Surrogate-model predictions

Pm-3m Cu3Au(110) on Immm V3B4(001) by surrogate r2SCAN+rVV10 → work of separation 3.82 J/m²
TiGe<sub>2</sub>(010) (Fddd)/SrMg<sub>2</sub>Bi<sub>2</sub>(0001) (P-3m1) interface by surrogate r2SCAN+rVV10 (remark: this method failed a lab check: work of separation) → work of separation 1.22 J/m²
Be(10-10) (P6<sub>3</sub>/mmc)/NiAs(10-11) (P6<sub>3</sub>/mmc) interface by surrogate r2SCAN+rVV10 → work of separation 2.69 J/m²
PdCoO<sub>2</sub>(01-15) (R-3m)/Zr<sub>5</sub>Al<sub>3</sub>C(0001) (P6<sub>3</sub>/mcm) interface by surrogate r2SCAN+rVV10 → work of separation 4.32 J/m²
CuAu<sub>3</sub>(110) (Pm-3m)/LaScO<sub>3</sub>(100) (Pnma) interface by surrogate r2SCAN+rVV10 (remark: this method failed a lab check: work of separation) → work of separation 1.47 J/m²
Ta<sub>2</sub>Ni(211) (I4/mcm)/NaLuS<sub>2</sub>(10-14) (R-3m) interface by surrogate r2SCAN+rVV10 (remark: this method failed a lab check: work of separation) → work of separation 1.7 J/m²
BaNb<sub>7</sub>O<sub>9</sub>(001) (P4/mmm)/BAs(100) (F-43m) interface by surrogate r2SCAN+rVV10 (remark: this method failed a lab check: work of separation) → work of separation 1.35 J/m²
WSi<sub>2</sub>(110) (I4/mmm)/V<sub>2</sub>AlC(0001) (P6<sub>3</sub>/mmc) interface by surrogate r2SCAN+rVV10 → work of separation 5.29 J/m²
HfTe<sub>3</sub>(001) (P2<sub>1</sub>/m)/AlGaAs<sub>2</sub>(100) (P-4m2) [zincblende (110)] interface by surrogate r2SCAN+rVV10 (remark: this method failed a lab check: work of separation) → work of separation 0.45 J/m²
Mn<sub>3</sub>Ga(001) (I4/mmm)/HfH<sub>2</sub>(112) (I4/mmm) interface by surrogate r2SCAN+rVV10 → work of separation 2.79 J/m²
SiC(110) (F-43m)/ZnCl<sub>2</sub>(010) (Pna2<sub>1</sub>) interface by surrogate r2SCAN+rVV10 → work of separation 1.25 J/m²
Ca(111) on La2O3(0001) (A-type sesquioxide structure) by surrogate r2SCAN+rVV10 (remark: this method failed a lab check: a work of adhesion's change between two substrates) → work of separation 1.14 J/m²
InTe(111) (Fm-3m)/Ba<sub>2</sub>ZrS<sub>4</sub>(101) (I4/mmm) interface by surrogate r2SCAN+rVV10 (remark: this method failed a lab check: work of separation) → work of separation 0.5 J/m²
Fm-3m Co2MnAl(110) on I4/mcm W5Si3(110) by surrogate r2SCAN+rVV10 → work of separation 4.37 J/m²
TaSb<sub>2</sub>(10-1) (C2/m)/RhSi(100) (P2<sub>1</sub>3) interface by surrogate r2SCAN+rVV10 → work of separation 1.3 J/m²
YB<sub>6</sub>(110) (Pm-3m)/FeNi<sub>3</sub>(110) (Pm-3m) interface by surrogate r2SCAN+rVV10 → work of separation 3.93 J/m²
YPd<sub>3</sub>(111) (Pm-3m)/Pt<sub>2</sub>Si(112) (I4/mmm) interface by surrogate r2SCAN+rVV10 → work of separation 3.14 J/m²
HoRh(110) (Pm-3m)/GaPO<sub>4</sub>(0001) (P3<sub>1</sub>21) interface by surrogate r2SCAN+rVV10 (remark: this method failed a lab check: work of separation) → work of separation 2.86 J/m²
LaBi(100) (Fm-3m)/Zr<sub>3</sub>GeO<sub>8</sub>(101) (I-42m) interface by surrogate r2SCAN+rVV10 (remark: this method failed a lab check: work of separation) → work of separation 1.76 J/m²
Pm-3m ThTe(111) on Pm-3m SmRh(111) by surrogate r2SCAN+rVV10 → work of separation 2.93 J/m²
V<sub>2</sub>AlC(0001) (P6<sub>3</sub>/mmc)/NiSi(111) (Pnma) interface by surrogate r2SCAN+rVV10 → work of separation 4.96 J/m²
P63/mmc AuSn(0001) on Pm-3m TmAu(111) by surrogate r2SCAN+rVV10 → work of separation 2.91 J/m²
CuAu(101)–rock salt-structured NbN(001) interface by surrogate r2SCAN+rVV10 (remark: this method has passed no lab check, and failed one on pairs that react) → work of separation 1.83 J/m²
HoS(100) (Fm-3m)/ScPt(110) (Pm-3m) interface by surrogate r2SCAN+rVV10 → work of separation 1.6 J/m²